About these data: all values are estimated by a machine-learned model of the named method and are neither calculated nor measured. Some random noise has been added.

Density functional theory with ML-estimated r2SCAN puts the energy of segregation (dopant at the optimal interface site minus dopant in the semiconductor) for a substitutional Se atom at the interface between YGe (CrB type) and Si(111) (remark: an idealized interface) at -2.8 eV.
The ML-estimated r2SCAN prediction for the best-site segregation energy (interface minus semiconductor interior) of the P-on-Si substitution at the buried interface of WB-covered Si(110) (remark: an idealized interface) is -0.8 eV.
The interface segregation energy (referenced to the dopant inside the semiconductor, negative if the best interface site attracts it) for one Al atom in place of a host Si atom placed at the WSi2-on-Si(001) interface (remark: an idealized interface), according to ML-estimated r2SCAN, is about -1.2 eV.
With ML-estimated r2SCAN, the segregation energy (dopant energy at the best interface site minus that inside the semiconductor) for the Ru/Ge(110) interface with a single Zr interstitial (remark: an idealized interface) is -2.9 eV.
The ML-estimated r2SCAN energy of segregation (dopant at the optimal interface site minus dopant in the semiconductor) for Te substituting for Si at the buried interface of Ga-covered SiGe(001) (remark: an idealized interface) is -1.8 eV.
For the interface segregation energy for Sn substituting for Si at the boundary between Si(001) and a film of Ti (remark: an idealized interface), the ML-estimated r2SCAN value is -0.57 eV.
For the segregation energy per dopant atom of a single Zn atom replacing Si at the interface that Si(111) forms with IrGe (MnP type) (remark: an idealized interface), ML-estimated r2SCAN yields -0.6 eV.
Within the ML-estimated r2SCAN approximation, the interfacial segregation energy (energy at the preferred interface site, taking the semiconductor interior as zero) for a single Ga atom replacing Ge at the junction of Nb and Ge(111) (remark: an idealized interface) takes the value -0.5 eV.
The table lists the ML-estimated r2SCAN segregation energy (negative when the best interface site is more stable than a site inside the semiconductor) for Pt on Ge(110) with the P-on-Ge substitution at the interface (remark: an idealized interface) as about -1.5 eV.
In the case of an interface between Ti2AlC and SiGe(001) containing F at an interstitial site (remark: an idealized interface), the dopant segregation energy (best interface site relative to the semiconductor interior, negative if the interface is preferred) from ML-estimated r2SCAN is -1.77 eV.
As for Be substituting for Si placed at the Ir2Si (Co2Si type)-on-SiGe(001) interface (remark: an idealized interface), the dopant segregation energy with ML-estimated r2SCAN comes out at -1.3 eV.
In ML-estimated r2SCAN, the dopant segregation energy (best interface site relative to the semiconductor interior, negative if the interface is preferred) associated with a single Cu interstitial at the interface between BaGe and Si(111) (remark: an idealized interface) is -1.45 eV.
If ML-estimated r2SCAN is used for Bi on a host lattice site at the plane of contact between Y2C (relaxed from COD 1531888) and Si(001) (remark: an idealized interface), the resulting segregation energy is about -1.00 eV.
When C substituting for Si at the junction of Sb and Si(110) (remark: an idealized interface) is treated with ML-estimated r2SCAN, the bulk-to-interface transfer energy (dopant energy at the best interface site minus that in the semiconductor) is -0.3 eV.
Property: segregation energy; system: Te occupying one Ge site at the Ge(110) face beneath a layer of VGe2 (remark: an idealized interface); ML-estimated r2SCAN value: about -2.7 eV.
The ML-estimated r2SCAN segregation energy (energy change on moving the dopant from inside the semiconductor to its most stable interface site) for an interstitial Mo atom at the Ge(001) face beneath a layer of YGe (CrB type) (remark: an idealized interface) is -1.9 eV.
Within the ML-estimated r2SCAN approximation, the best-site segregation energy (interface minus semiconductor interior) for As on the Si sublattice at the Y/Si(111) interface (remark: an idealized interface) takes the value -2.9 eV.
